Estimates from a network trained on simulations for known or invented materials:

When the strontium uranium oxide Sr2UO5 (space group C2/c) is calculated with ML-r²SCAN, the hole mass is 4 m_e.
We ran ML-r²SCAN+rVV10 with HSE06 band edges on PrH2(110) [Fm-3m]/Ba2ZnN2(001) [I4/mmm] (remark: this method failed a lab check; 4f levels left out) and found that its electron barrier is 0.1 eV.